# Properties predicted by machine learning for known or invented materials

ML-r²SCAN run on AgMgY4 (P4/mmm) finished: ωp,min = 1.71 eV
ML-r2SCAN+rVV10 run on ZnSiAs2 (Pna21) finished: A^U = 0.182